A fitted model's guesses for possibly hypothetical materials (not calculations):

When ZnGaSi (Ima2) is calculated with ML-r²SCAN, the reflectance (550 nm) is 71 %.
When Al2In4O9 (P1) is calculated with ML-r2SCAN shifted to the HSE06 gap, the refractive index at long wavelengths is 1.9.
When Ca3Y2SiP4 (R3m) is calculated with ML-r²SCAN, the lowest plasma frequency is 0.8 eV.
We ran ML-r2SCAN shifted to the HSE06 gap + spin-orbit coupling on RaSrS2 (R-3m) and found that its onset of direct absorption at 1 per μm is 3.3 eV.